Approximate values from a learned model (not first-principles results)

ML-HSE06 gives ZnGa<sub>2</sub>Te<sub>2</sub>P<sub>6</sub>Pb<sub>6</sub>Se<sub>20</sub> (space group P-1) an ε<sub>inf</sub> of 8.3.
ML-HSE06 predicts that RbBa(CO<sub>3</sub>)F (space group P312) has an ε<sub>inf</sub> of 2.30.
ML-r2SCAN gives the strontium magnesium indium nitride Sr<sub>2</sub>MgIn<sub>2</sub>N<sub>4</sub> (space group P2<sub>1</sub>/c) an optical dielectric constant calculated with r2SCAN of 6.38.
ML-HSE06 gives the niobium vanadium oxide NbVO<sub>5</sub> (space group P2<sub>1</sub>/m) an ε<sub>inf</sub> of 4.65.
ML-HSE06 gives NaZn<sub>3</sub>SbO<sub>6</sub> (space group P4<sub>1</sub>2<sub>1</sub>2) an ε<sub>inf</sub> of 3.45.
ML-HSE06 predicts that KOHfN (space group Pbcm) has an ε<sub>inf</sub> of 3.98.
ML-r²SCAN+U and HSE06 predicts that Ba<sub>2</sub>CrO<sub>2</sub>(BO<sub>3</sub>) (space group Pbam) has an ε<sub>inf</sub> of 3.64.
ML-r2SCAN gives CaAl2O4 (space group Pnma) an ε<sub>inf</sub> of 3.30.
ML-r²SCAN+rVV10 and PBEsol+U predicts that MnSbSe<sub>2</sub>Br (space group C2/m) has an ε<sub>inf</sub> of 10.4.
ML-r2SCAN gives Ca<sub>2</sub>Mg(CO<sub>3</sub>)<sub>3</sub> (space group C2) an ε<sub>inf</sub> of 2.64.
ML-HSE06 predicts that Mn<sub>4</sub>TeSe<sub>3</sub> (space group I-4) has an ε<sub>inf</sub> of 5.74.
ML-r2SCAN gives the bismuth strontium palladium oxide Bi<sub>2</sub>SrPdO<sub>6</sub> (space group R3) an ε<sub>inf</sub> of 7.16.
ML-r2SCAN predicts that the magnesium cadmium sulfide MgCd<sub>3</sub>S<sub>4</sub> (space group P-43m) has an ε<sub>inf</sub> of 4.95.
ML-HSE06 gives TeSrO<sub>4</sub> (space group C2) an ε<sub>inf</sub> of 3.15.
ML-HSE06 predicts that the tin oxide SnO (space group Cmce) has an ε<sub>inf</sub> of 6.73.
ML-r²SCAN+U and HSE06 predicts that the cesium potassium plutonium fluoride CsKPuF<sub>6</sub> (space group P-31c) has an ε<sub>inf</sub> of 1.98.
ML-r²SCANh gives Sm4Ge2O7Te3 (space group I41/amd) an ε<sub>inf</sub> of 5.96.
ML-r2SCAN gives Mg2ZnS3 (space group Fdd2) an optical dielectric constant calculated with r2SCAN of 4.27.
ML-r2SCAN gives YGaO<sub>2</sub>S (space group P4mm) an ε<sub>inf</sub> of 4.64.
ML-r2SCAN predicts that the sodium actinium titanium oxide NaAcTi<sub>2</sub>O<sub>6</sub> (space group I4mm) has an optical dielectric constant calculated with r2SCAN of 5.26.
ML-r2SCAN predicts that C<sub>2</sub>H<sub>12</sub>N<sub>2</sub>O<sub>7</sub>P<sub>2</sub> (space group P-1) has an optical dielectric constant calculated with r2SCAN of 2.39.
ML-r2SCAN gives Rb<sub>2</sub>BS<sub>2</sub>(SH) (space group Pnma) an ε<sub>inf</sub> of 3.12.
ML-r²SCAN+U and HSE06 predicts that Pr2CrFe3O9 (space group P-1) has an ε<sub>inf</sub> of 5.30.
ML-r2SCAN predicts that PdTeO<sub>3</sub> (space group P2<sub>1</sub>/m) has an optical dielectric constant calculated with r2SCAN of 5.63.